Rough figures, taken from calculations and perturbed at random

When Mg hopping between interstitial positions in TiO2 (titanium dioxide) in I41/amd, no. 141 (anatase, +2 charge state) is calculated with approximate r²SCAN, the migration energy (Em) for three-dimensional transport is 0.45 eV. When the Cl–vacancy pair moving on the O sublattice in BeO (beryllium oxide) in P63mc, no. 186 (wurtzite, +1 charge state) is calculated with approximate r²SCAN (remark: At the highest saddle the closed shell isn't the lowest electronic state), the migration barrier within the (0 0 1) plane is 4.75 eV.